ML-r2SCAN+rVV10, quasi-harmonic to first order predicts that BaMgSn2Se6 (space group P-62m) has a direction-averaged linear expansion coefficient α_L(300 K) computed with the r2SCAN functional of 13.2 10⁻⁶/K.
ML-r2SCAN, quasi-harmonic to first order predicts that Y2HfO5 (space group Cmcm) has a direction-averaged linear expansion coefficient α_L(300 K) computed with the r2SCAN functional of 4.0 10⁻⁶/K.
ML-r2SCAN predicts that Ti5B6 (space group Cmmm) has an average linear thermal expansivity at room temperature of 5.7 10⁻⁶/K.
ML-r2SCAN, quasi-harmonic to first order predicts that Hf8Re12Ta5Ti3 (space group P6mm, No. 183) has a direction-averaged linear expansion coefficient α_L(300 K) computed with the r2SCAN functional of 5.0 10⁻⁶/K.
ML-r2SCAN predicts that Hf2MnSi2 (space group C2/m, No. 12) has an average linear thermal expansivity at room temperature of 7.9 10⁻⁶/K.
ML-r2SCAN gives AsIn3K4Ni6Se11 (space group Fddd, No. 70) an average linear thermal expansivity at room temperature of 17.7 10⁻⁶/K.
ML-r2SCAN, quasi-harmonic to first order gives MgSb4Se9 (space group P2/c, No. 13) a direction-averaged linear expansion coefficient α_L(300 K) computed with the r2SCAN functional of 15.6 10⁻⁶/K.
ML-r2SCAN, quasi-harmonic to first order predicts that LuMn4Y (space group F-43m, No. 216) has a direction-averaged linear expansion coefficient α_L(300 K) computed with the r2SCAN functional of 14.4 10⁻⁶/K.
ML-r2SCAN, quasi-harmonic to first order gives B7Cr8Ta2Ti (space group C2/m, No. 12) a direction-averaged linear expansion coefficient α_L(300 K) computed with the r2SCAN functional of 5.5 10⁻⁶/K.
ML-r2SCAN gives Ca3InN3 (space group P4/mmm, No. 123) an average linear thermal expansivity at room temperature of 12.8 10⁻⁶/K.
ML-r2SCAN, quasi-harmonic to first order gives DyMoO6Tl (space group P312, No. 149) a direction-averaged linear expansion coefficient α_L(300 K) computed with the r2SCAN functional of 7.7 10⁻⁶/K.
ML-r2SCAN predicts that CuRu7 (space group I4mm, No. 107) has an average linear thermal expansivity at room temperature of 7.8 10⁻⁶/K.
ML-r2SCAN, quasi-harmonic to first order gives Cu5MgZn2 (space group Pmma, No. 51) a direction-averaged linear expansion coefficient α_L(300 K) computed with the r2SCAN functional of 18.1 10⁻⁶/K.
ML-r2SCAN gives Y2Ru2O7 (space group Fd-3m) an average linear thermal expansivity at room temperature of 7.7 10⁻⁶/K.
ML-r2SCAN, quasi-harmonic to first order predicts that RhSbTi (space group F-43m, No. 216) has a direction-averaged linear expansion coefficient α_L(300 K) computed with the r2SCAN functional of 7.4 10⁻⁶/K.
ML-r2SCAN, quasi-harmonic to first order gives La2InTe (space group R-3m) a direction-averaged linear expansion coefficient α_L(300 K) computed with the r2SCAN functional of 10.5 10⁻⁶/K.
ML-r2SCAN, quasi-harmonic to first order predicts that Cu2GeS3 (space group Cmc21) has a direction-averaged linear expansion coefficient α_L(300 K) computed with the r2SCAN functional of 11.2 10⁻⁶/K.
ML-r2SCAN, quasi-harmonic to first order gives TaRhSb (space group F-43m) a direction-averaged linear expansion coefficient α_L(300 K) computed with the r2SCAN functional of 8.5 10⁻⁶/K.
ML-r2SCAN gives CoO4V (space group P-1, No. 2) an average linear thermal expansivity at room temperature of 5.9 10⁻⁶/K.
ML-r2SCAN, quasi-harmonic to first order gives Li4Zr4Sc2Ge29 (space group P4/mmm) a direction-averaged linear expansion coefficient α_L(300 K) computed with the r2SCAN functional of 16.6 10⁻⁶/K.
ML-r2SCAN, quasi-harmonic to first order gives CaCoIrSi2 (space group I-4m2) a direction-averaged linear expansion coefficient α_L(300 K) computed with the r2SCAN functional of 8.7 10⁻⁶/K.
ML-r2SCAN, quasi-harmonic to first order predicts that ordered BaSr2Mg0.5Zn7.5Sn3 (space group R3m, No. 160) has a direction-averaged linear expansion coefficient α_L(300 K) computed with the r2SCAN functional of 20.3 10⁻⁶/K.
ML-r2SCAN, quasi-harmonic to first order predicts that HoIn3 (space group Pm-3m) has a direction-averaged linear expansion coefficient α_L(300 K) computed with the r2SCAN functional of 17.3 10⁻⁶/K.
ML-r2SCAN, quasi-harmonic to first order gives lutetium(III) nitride (LuN) (space group Pm-3m, No. 221) a direction-averaged linear expansion coefficient α_L(300 K) computed with the r2SCAN functional of 11.9 10⁻⁶/K.